Estimated by a model fitted to DFT

surrogate DFT-HSE06 predicts that the Nb–Li complex (Nb_Hf–Liᵢ) in m-HfO₂ has a binding energy for Fermi energy at mid-gap (positive = bound) of -0.09 eV.

surrogate DFT-HSE06 predicts that the Pd–vacancy complex (Pd_Ge–V_Si) in zincblende Si₀.₅Ge₀.₅ (F4̄3m) (an ordered alloy) (remark: shallow levels aren't counted) has a (0/1-) acceptor level above the valence band of 0.37 eV.

estimated DFT-HSE06 predicts that the Al–Fe complex (Al_Zn–Feᵢ) in wurtzite ZnO (P6₃mc) has a binding energy for neutral defects (positive = bound) of -0.11 eV.

ML-DFT-HSE06 gives Zn incorporated on the B sublattice next to C in an interstitial position in cubic BN a binding energy for neutral defects (positive = bound) of 3.04 eV.

ML-predicted DFT-r2SCAN gives Sn migration by the vacancy mechanism in Ag (Fm-3m) (fcc, on Ag's site, paired with a vacancy of Ag) a migration barrier of 0.63 eV.

surrogate DFT-HSE06 predicts that the I–O complex (I_O–Oᵢ) in indium gallium zinc oxide (InGaZnO₄) (P2/m) (an ordered alloy) has a binding energy for Fermi energy at mid-gap (positive = bound) of 0.1 eV.

ML-estimated DFT-HSE06 gives the C–Nb complex (C_N–Nb_Si) in beta-Si₃N₄ (P6₃/m) a binding energy for Fermi energy at the conduction band edge (positive = bound) of -0.88 eV.

ML-estimated DFT-HSE06 predicts that the C–N complex (C_Mo–N_S) in molybdenite (MoS₂) (P6₃/mmc) has a binding energy for C_Mo× + N_S′ -> (C_Mo-N_S)′ (positive = bound) of 0.29 eV.

ML-predicted DFT-HSE06 gives the Cl–O complex (Cl_C–O_C) in 4H-SiC (remark: shallow levels aren't counted) a (2+/1+) double donor level above the valence band of 2.06 eV.

surrogate DFT-HSE06 gives the Pd–Sc complex (Pd_Si–Sc_Si) in diamond cubic Si (remark: shallow levels aren't counted) a (1+/0) donor level below the conduction band of 0.63 eV.

surrogate DFT-HSE06 predicts that V_O-mediated C_O diffusion in tetragonal SnO (P4/nmm) (-2 charge state) has a migration barrier of 2.12 eV.

estimated DFT-HSE06 predicts that the Li–N complex (Li_Al–N_O) in sapphire (Al₂O₃) (remark: shallow levels aren't counted) has a (4+/3+) transition level above the valence band of 0.79 eV.

ML-DFT-HSE06 gives the Li–Ni complex (Liᵢ–Niᵢ) in beta-Ga₂O₃ (remark: shallow levels aren't counted) a (3+/2+) triple donor level above the valence band of 2.15 eV.

ML-estimated DFT-HSE06 gives the Na–Na complex (Naᵢ–Naᵢ) in low quartz (SiO₂) a binding energy for Naᵢ′ + Naᵢ• -> (Naᵢ-Naᵢ)× (positive = bound) of 2.23 eV.

ML-estimated DFT-HSE06 gives the Ca–Ti complex (Ca_Zr–Ti_Hf) in ordered Hf₀.₅Zr₀.₅O₂ (Pc) (an ordered alloy) a binding energy for Ca_Zr′′ + Ti_Hf× -> (Ca_Zr-Ti_Hf)′′ (positive = bound) of 0.24 eV.

surrogate DFT-r2SCAN gives interstitial Sb diffusion in zircon-type ZrSiO₄ (I4₁/amd) (+5 charge state) a migration barrier of 1.83 eV.

estimated DFT-HSE06 predicts that the Ni–H complex (Ni_Al–Hᵢ) in B3 AlAs has a binding energy for Ni_Al′ + Hᵢ• -> (Ni_Al-Hᵢ)× (positive = bound) of 0.98 eV.

ML-estimated DFT-HSE06 predicts that the Mg–Nb complex (Mg_Al–Nb_Al) in 2H-AlN (remark: shallow levels aren't counted) has a (1+/0) donor level below the conduction band of 2.11 eV.

estimated DFT-HSE06 gives the Cu–Cu complex (Cuᵢ–Cuᵢ) in fluorite CaF₂ a binding energy for neutral defects (positive = bound) of 1.85 eV.

ML-DFT-HSE06 gives the C–Cu complex (C_O–Cu_Zr) in baddeleyite (ZrO₂) a binding energy for C_O•• + Cu_Zr′′ -> (C_O-Cu_Zr)× (positive = bound) of 3.96 eV.

ML-DFT-HSE06 predicts that the Te–vacancy complex (Te_O–V_Ti) in anatase TiO₂ (I4₁/amd) (remark: shallow levels aren't counted) has a (2+/1+) double donor level above the valence band of 1.99 eV.

ML-predicted DFT-HSE06 gives the Mg–Mg complex (Mg_Zn–Mg_Zn) in zincblende ZnS (F4̄3m) a binding energy for Fermi energy at mid-gap (positive = bound) of 0.04 eV.

surrogate DFT-HSE06 predicts that F on N's site next to interstitial N in wurtzite GaN (P63mc) has a binding energy for F_N× + Nᵢ′ -> (F_N-Nᵢ)′ (positive = bound) of 2.24 eV.

ML-DFT-r2SCAN gives Zr migration by the interstitial mechanism in CdTe (F-43m) (zinc-blende, charge +4) a migration barrier of 1.42 eV.

ML-predicted DFT-HSE06 gives the Be–K complex (Be_Ge–K_Ge) in argutite (GeO₂) a binding energy for Be_Ge′′ + K_Ge′ -> (Be_Ge-K_Ge)′′′ (positive = bound) of 1 eV.

ML-DFT-HSE06 predicts that Re on Sr's site next to a vacancy of Sr in tetragonal SrTiO3 (I4/mcm) has a binding energy for Re_Sr•••• + V_Sr× -> (Re_Sr-V_Sr)•••• (positive = bound) of 0.17 eV.

surrogate DFT-HSE06 gives the As–Sc complex (As_Sn–Sc_Sn) in cassiterite (SnO₂) a binding energy for As_Sn• + Sc_Sn• -> (As_Sn-Sc_Sn)•• (positive = bound) of 0.21 eV.

ML-DFT-HSE06 predicts that the Cl–Cl complex (Cl_Ge–Clᵢ) in diamond-cubic Ge (remark: shallow levels aren't counted) has a (1+/0) donor level below the conduction band of 0.42 eV.

ML-predicted DFT-HSE06 predicts that the N–F complex (N_Sb–Fᵢ) in zincblende GaSb has a binding energy for N_Sb× + Fᵢ• -> (N_Sb-Fᵢ)• (positive = bound) of 0.55 eV.

surrogate DFT-HSE06 predicts that the Re–N complex (Re_W–Nᵢ) in tungstenite (WS₂) (P6₃/mmc) (remark: shallow levels aren't counted) has a (1+/0) donor level above the valence band of 0.25 eV.

surrogate DFT-r2SCAN predicts that Na migration by the vacancy mechanism in La2O3 (P-3m1) (hexagonal, on La's site, paired with a vacancy of La, charge -5) has a migration barrier of 1.64 eV.

estimated DFT-HSE06 gives the Cu–Mn complex (Cu_Mg–Mn_Mg) in rocksalt MgO (remark: shallow levels aren't counted) a (0/1-) acceptor level above the valence band of 3.82 eV.